Source of all values: a machine-learned model estimating the named method's output, not calculations or measurements. Some random noise has been added.

For a system consisting of an extra vanadium atom between lattice sites at the Hf5Ge3/silicon(001) interface (remark: an idealized interface), the ML-predicted DFT (r2SCAN) dopant segregation energy (positive if the dopant prefers the semiconductor interior to every interface site) is about -2.43 eV.
Result for an interface between dinickel silicide and SiGe(110) containing substitutional As on the Si site (remark: an idealized interface), ML-predicted DFT (r2SCAN) level, segregation energy per atom (most stable interface position minus a position inside the semiconductor): about -0.3 eV.
ML-predicted DFT (r2SCAN) puts the segregation energy (energy change on moving the dopant from inside the semiconductor to its most stable interface site) for a substitutional Se atom where lithium (bcc) meets silicon(001) (remark: an idealized interface) at -5.0 eV.
The value we adopt for the ML-predicted DFT (r2SCAN) interfacial segregation energy (energy at the preferred interface site, taking the semiconductor interior as zero) of the Cr_i defect at the interface of ScSn2 (relaxed from COD 2003934) on silicon(110) (remark: an idealized interface) is -1.4 eV.
We report the ML-predicted DFT (r2SCAN) segregation energy (dopant energy at the best interface site minus that inside the semiconductor) for thallium on silicon(001) with the Al interstitial at the interface (remark: an idealized interface) as about -1.9 eV.
ML-predicted DFT (r2SCAN) | the W interstitial at the silicon(111) face beneath a layer of potassium (remark: an idealized interface) | interface segregation energy (lowest-energy interface site minus semiconductor bulk site) | -1.0 eV
